Estimated by a model fitted to DFT

An extra, interstitial F atom paired with interstitial N in diamond was studied in estimated HSE06, where its binding energy (positive if they attract) (F_i(-1) + N_i(+1) → F_i–N_i(0)) equals 2.8 eV.

Within estimated HSE06, Te at a site normally held by O and a vacant La site on neighbouring sites in hexagonal La2O3 is found to have a binding energy of the +1 complex of 4.85 eV.

The Cr interstitial with Y on the Al sublattice as its nearest neighbour in α-Al2O3 was studied in ML-HSE06, where its energy released by the reaction Y_Al(0) + Cr_i(-1) → Y_Al–Cr_i(-1) equals 0.69 eV.

Within surrogate HSE06, the first-neighbour pair formed by the Si-on-As substitution and substitutional Te on the As site in zinc-blende GaAs is found to have a binding energy of the complex formed via Si_As(-1) + Te_As(+1) → Si_As–Te_As(0) of 0.28 eV.

A complex of an As_O substitution and an extra, interstitial lithium atom in monoclinic ZrO2 was studied in ML-estimated HSE06, where its pair binding energy at total charge +6 equals -0.38 eV.

A complex of substitutional phosphorus on the tungsten sublattice and selenium at a sulfur site in tungstenite (WS2) [P63/mmc] was studied in estimated HSE06, where its fixed-charge binding energy for P_W(0) + Se_S(0) → P_W–Se_S(0) equals -0.06 eV.

Within surrogate HSE06, the nearest-neighbour configuration of one Na atom in place of a host Ga atom and interstitial Li in β-Ga2O3 [C2/m] (remark: shallow levels aren't counted) is found to have a E_C − ε(+1/0) of 3.35 eV.

A complex of La in place of one Hf atom and S replacing an O atom in HfZrO4 [Pc] (an ordered alloy) was studied in ML-predicted HSE06 (remark: shallow levels aren't counted), where its +1/-1 charge-state transition energy above the VBM equals 2.33 eV.